Estimated by a model fitted to DFT

Within estimated r2SCAN, diffusing Cr interstitials with charge +1 in BeO (wurtzite) is found to have a migration barrier of 1.38 eV.

Ga on interstitial sites carrying total charge +3 in ZrO2 (tetragonal) was studied in estimated HSE06, where its energy barrier for diffusion (excluding formation) equals 1.94 eV.

S_Si with a neighbouring V_Si in the +2 charge state in SiC (3C) was studied in ML-estimated r2SCAN, where its migration energy equals 6.25 eV.

B migration by the vacancy mechanism in Co (P63/mmc) (hcp, on Co's site, paired with a vacancy of Co) was studied in estimated r2SCAN, where its migration energy equals 0.77 eV.

Within ML-r2SCAN, interstitially diffusing Sc [+3] in bixbyite Y2O3 is found to have an energy barrier for diffusion (excluding formation) of 1.7 eV.

Within ML-estimated r2SCAN, the 0 state of Ba_C with a neighbouring V_C in C (diamond-cubic) is found to have a hopping barrier for long-range diffusion of 9.22 eV.

Within surrogate r2SCAN, In atom at an interstitial site carrying total charge +3 in HfO2 (P21/c) (monoclinic) is found to have a migration energy of 2.51 eV.

Se_int^+4 in ZnS (F-43m) (zinc-blende) was studied in ML-predicted r2SCAN, where its diffusion barrier equals 1.76 eV.

Within ML-r2SCAN, Si(i) with charge 0 in YOF (R-3m) (rhombohedral) is found to have a hopping barrier for long-range diffusion of 1.35 eV.

Within estimated r2SCAN, K in interstitial configuration [+1] in CaF2 (Fm-3m) (fluorite-type) is found to have a kinetic barrier to long-range diffusion of 2 eV.

Within surrogate r2SCAN, S on O moving with a neighbouring V_O in the +2 charge state in Sc2O3 (Ia-3) (bixbyite) is found to have a rate-limiting migration barrier of 1.8 eV.

Within ML-predicted r2SCAN, interstitial H [-1] in wurtzite GaN is found to have a migration energy of 1.68 eV.

Within ML-predicted r2SCAN, diffusing S interstitials in charge state +4 in rutile SnO2 is found to have a migration barrier of 1.73 eV.

Within ML-estimated r2SCAN, Cl interstitial in the +3 charge state in Y3Al5O12 (Ia-3d) (garnet) is found to have a rate-limiting migration barrier of 1.56 eV.

Within surrogate HSE06, the Si interstitial in charge state +2 in In2O3 (bixbyite) is found to have a diffusion barrier of 1.64 eV.

Interstitial Ti diffusion in InP (F-43m) (zinc-blende, charge +1) was studied in ML-predicted r2SCAN, where its rate-limiting migration barrier equals 1.36 eV.

Within ML-predicted HSE06, vacancy-assisted Sr on Al sites (with V_Al) in the -4 charge state in Al2O3 (R-3c) (corundum) is found to have a kinetic barrier to long-range diffusion of 2.66 eV.

Ge_Si with a neighbouring V_Si in NiSi2 (Fm-3m) (fluorite-type) was studied in surrogate r2SCAN, where its migration barrier equals 1.78 eV.

As interstitial in charge state +5 in rutile GeO2 was studied in estimated r2SCAN, where its diffusion barrier equals 1.17 eV.

Mobile interstitial Nb, q = 0 in BN (hexagonal) was studied in ML-estimated r2SCAN, where its migration barrier equals 0.45 eV.

Within ML-estimated r2SCAN, C migration by the interstitial mechanism in GaSb (F-43m) (zinc-blende, charge -2) is found to have a migration energy of 0.8 eV.

Within ML-predicted r2SCAN, vacancy-mediated carbon diffusion in BAs (F-43m) (zinc-blende, on B's site, paired with a vacancy of B, charge 0) is found to have a migration energy of 3.76 eV.

Within ML-estimated r2SCAN, Sb migration by the interstitial mechanism in AlAs (F-43m) (zinc-blende, charge +1) is found to have a migration barrier of 1.05 eV.

Within surrogate HSE06, W in interstitial configuration [+1] in ZnTe (zinc-blende) is found to have a kinetic barrier to long-range diffusion of 1.09 eV.